Estimated by a model fitted to DFT

* cubic HoTl(110)/orthorhombic Ge₂ON₂(100) interface: estimated r2SCAN+rVV10 (remark: this method failed a lab check: work of separation) interface separation energy 3.31 J/m^2
* I4/mmm La2O2Te(101) on P63mc CdS(10-10): estimated r2SCAN+rVV10 interface separation energy 0.86 J/m^2
* Pnma IrGe(101) on I-42d MgGeAs2(110): estimated r2SCAN+rVV10 (remark: this method failed a lab check: work of separation) interface separation energy 1.88 J/m^2
* cubic TbHg(110)/hexagonal PtSn(10-11) interface: estimated r2SCAN+rVV10 interface separation energy 2.77 J/m^2
* Pnma MoGe2(001) on C2/c BiVO4(010): estimated r2SCAN+rVV10 (remark: this method failed a lab check: work of separation) interface separation energy 1.35 J/m^2
* hexagonal Be(0001)/rhombohedral CuGaO₂(01-12) interface: estimated r2SCAN+rVV10 (remark: this method failed a lab check: work of separation) interface separation energy 1.5 J/m^2
* α-V₃S(110)/hexagonal TiB₂(10-12) interface: estimated r2SCAN+rVV10 interface separation energy 4.21 J/m^2
* WC-type MoP(0001)/rhombohedral RbLuO₂(10-14) interface: estimated r2SCAN+rVV10 (remark: this method failed a lab check: work of separation) interface separation energy 1.02 J/m^2
* perovskite GdScO₃(001)/tetragonal AlInAs₂(100) [zincblende (110)] interface: estimated r2SCAN+rVV10 interface separation energy 1.96 J/m^2
* cubic HoTe(100)/hexagonal CaAgAs(10-10) interface: estimated r2SCAN+rVV10 (remark: this method failed a lab check: work of separation) interface separation energy 1.29 J/m^2
* Ce(001)–orthorhombic perovskite-type LaGaO₃(100) interface: estimated r2SCAN+rVV10 (remark: this method failed a lab check: a work of adhesion's change between two substrates) work of interfacial separation per unit area 2.65 J/m^2
* orthorhombic PdSi(011)/hcp Os(0001) interface: estimated r2SCAN+rVV10 interface separation energy 3.69 J/m^2